{"formula": "I4/mmm Ba2PbO4 (001)/Fm-3m BaF2 (110)", "xc": "ML-r2SCAN+rVV10", "remark": "this method failed a lab check", "work of separation [J/m²]": 0.7}
{"formula": "Pm-3m ThTe(111) on P42/mnm SnO2(100), fit 3", "xc": "ML-r2SCAN+rVV10", "remark": "this method failed a lab check", "work of separation [J/m²]": 3.9}
{"formula": "Pm-3m Pd3Sn (110)/P42/mnm IrO2 (100)", "xc": "ML-r2SCAN+rVV10", "remark": "this method failed a lab check", "work of separation [J/m²]": 2.3}
{"formula": "P-3m1 Ni2In3 (10-10)/Cmcm CaSO4 (001)", "xc": "ML-r2SCAN+rVV10", "remark": "this method failed a lab check", "work of separation [J/m²]": 0.4}
{"formula": "Fm-3m LiCl (100)/F-43m BP (110)", "xc": "ML-r2SCAN+rVV10", "remark": "this method failed a lab check", "work of separation [J/m²]": 0.2}
{"formula": "R-3m Sb (0001)/P-3m1 CaZn2As2 (0001), lattice match 2", "xc": "ML-r2SCAN+rVV10", "remark": "this method failed a lab check", "work of separation [J/m²]": 0.5}
{"formula": "Pm-3m YAg (110)/F-43m Li2AgSb (100)", "xc": "ML-r2SCAN+rVV10", "remark": "this method failed a lab check", "work of separation [J/m²]": 1.6}
{"formula": "Pnma SrHfO3 (010)/Pm-3m HfRu (110)", "xc": "ML-r2SCAN+rVV10", "remark": "this method failed a lab check", "work of separation [J/m²]": 2.2}